TiV4O12 (Pbcn), (001) surface by ML-r2SCAN -> ionization potential 8.83 eV
YAlSiO5 (P4/mmm), (1 0 0) face by ML-r2SCAN -> ionization potential 6.71 eV
Li2LaGaSe4 (I-42m), (1 0 0) face by ML-r2SCAN -> ionization potential 6.48 eV
KNbSb2O6 (Pa-3), (201) surface by ML-r2SCAN -> ionization potential 5.21 eV